Cs2Cd3(SO4)4 (space group P2_1/c) by ML-r2SCAN meta-GGA → bulk modulus −V(∂P/∂V) 38 GPa
CuPtPd2Al4 (space group R-3m) by ML-r2SCAN meta-GGA → product of bulk resistivity and mean free path (ρ_0λ) along the optimal axis 9.7 ×10⁻¹⁶ Ω m²
HfLaZn6 (space group Pmm2) by ML-r2SCAN meta-GGA → Im(ε) at 633 nm 22.2
OPd14Ge (space group P4/mmm) by ML-r2SCAN meta-GGA → energy width ΔE of the hyperbolic window 0.000 eV
Cs3Tl2KI6 (space group C2/m) by ML-r2SCAN meta-GGA → electronic band gap at the r2SCAN level without SOC 3.78 eV
KLiSO4 (space group P2_1/c) by ML-r2SCAN shifted to the HSE06 gap → E_onset (direct absorption, α = 1/μm) 8.76 eV
amorphous Te77Hf23 oxide by ML-r2SCAN+rVV10 (remark: a learned potential made the glass) → ⟨CN_cation⟩ 4.52
SrCu2Si2O7 (space group Pnma), (011) surface by ML-r2SCAN meta-GGA → average surface stress (f_xx + f_yy)/2 (positive in tension) -0.04 N/m
(C6H8N4)Cl2 (space group C2/m) by ML-r2SCAN+rVV10 shifted to the HSE06 gap → refractive-index anisotropy at 589 nm 0.46
GaCoPt2 (space group P4/mmm) by ML-r2SCAN meta-GGA → Im(ε) at 633 nm 28.3
ZnBeSi2N4 (space group P-3) by ML-r2SCAN meta-GGA → average phonon frequency ⟨ω⟩ 561 1/cm
VPt2Al3 (space group P4/mmm) by ML-r2SCAN meta-GGA → imaginary part of the dielectric constant due to interband transitions at 3 eV 12.2
Ag4ZnAl2 (space group C2/m) by ML-r2SCAN meta-GGA → reflectance at a wavelength of 650 nm 69.2 %
BaPdCuP2 (space group Fm-3) by ML-r2SCAN meta-GGA → solar absorptivity of the opaque material 52.8 %
Li3IrO4 (space group P4_122) by ML-r2SCAN meta-GGA → dE_g/dP -4 meV/GPa
BiMg2TlO6 (space group R3) by ML-r2SCAN meta-GGA → double refraction 0.045